Approximate values: calculated results with some random noise added.

The approximate DFT (r2SCAN) result for the metastable transition level above valence band (-1/-2) of the vacancy-fluorine pair (VHf–FO) in monoclinic hafnium oxide (P2$_1$/c) (remark: the host may rearrange around F_O–v_Hf(-1)) is about 1.5 eV.
With the approximate hybrid DFT (HSE06) functional, the metastable transition level above valence band (-2/-3) for F on O's site next to interstitial O in HfO2 (Pca21) (remark: the host may rearrange around F_O–O_i(-3)) works out to about 4.95 eV.
Result for an oxygen–germanium divacancy (VO–VGe) in quartz-type germanium dioxide (remark: the host may rearrange around v_Ge–v_O(0); v_Ge–v_O(0) may not be converged; v_Ge–v_O can rearrange into a lower defect), approximate DFT (r2SCAN) level, metastable transition level above valence band (0/-1): 3.14 eV.
Within the approximate DFT (r2SCAN) approximation, the metastable transition level above valence band (+2/+1) for the hydrogen-fluorine pair (H$_\text{i}$–F$_\text{O}$) in magnesium oxide (Fm$\bar{3}$m) takes the value about 3.6 eV.
For a system consisting of the fluorine-arsenic pair (F$_\text{i}$–As$_\text{Si}$) in zinc-blende SiGe (F$\bar{4}$3m, alloy with ordered site occupancy) (remark: As_Si–F_i(+2) can rearrange into a lower defect), the approximate DFT (r2SCAN) metastable transition level above valence band (+2/+1) is 0.5 eV.
Checked the approximate DFT (r2SCAN) metastable transition level above valence band (0/-1) for the copper-nitrogen pair (Cu$_\text{i}$–N$_\text{O}$) in alpha-quartz silica and got about 6.40 eV.
Estimated metastable transition level above valence band (0/-1) for F on O's site next to a vacancy of Ti in tetragonal SrTiO3 (I4/mcm) (remark: sensitive to the host's soft mode; the perfect host can distort, which the reference lacks; the host may rearrange around F_O–v_Ti(0); F_O–v_Ti can rearrange into a lower defect) (approximate DFT (r2SCAN)): 0.44 eV.
For a system consisting of the gallium-fluorine pair (GaHf–FO) in HZO (Pc, alloy with ordered site occupancy), the approximate DFT (r2SCAN) metastable transition level above valence band (0/-1) is about 4.80 eV.
Density functional theory with approximate DFT (r2SCAN) puts the metastable transition level above valence band (+1/0) for the phosphorus-phosphorus pair (PSi–PSi) in alpha-quartz silica (P3$_2$21) (remark: the host may rearrange around P_Si–P_Si(0)) at 2.99 eV.
The metastable transition level above valence band (-2/-3) that approximate hybrid DFT (HSE06) assigns to a substitutional oxygen impurity at the nitrogen site (ON) in β-silicon nitride (P6$_3$/m) (remark: the host may rearrange around O_N(-3); some electrons of O_N(-3) may be the host's own) is about 4.47 eV.
When the germanium-fluorine pair (GeY–FO) in cubic yttrium oxide (Ia$\bar{3}$) is treated with approximate hybrid DFT (HSE06), the metastable transition level above valence band (+2/+1) is about 3.8 eV.
System: the phosphorus-phosphorus pair (PSi–PSi) in zircon-type ZrSiO$_4$; functional: approximate hybrid DFT (HSE06); metastable transition level above valence band (+2/+1): about 5.59 eV.
In the case of the hydrogen-silicon pair (H$_\text{i}$–Si$_\text{In}$) in zinc-blende indium phosphide, the metastable transition level above valence band (+2/+1) from approximate hybrid DFT (HSE06) is about 1.7 eV.
Method: approximate DFT (r2SCAN); property: metastable transition level above valence band (0/-1); structure: a substitutional fluorine impurity at the oxygen site (FO) in ferroelectric orthorhombic hafnium oxide; value: about 4.60 eV.
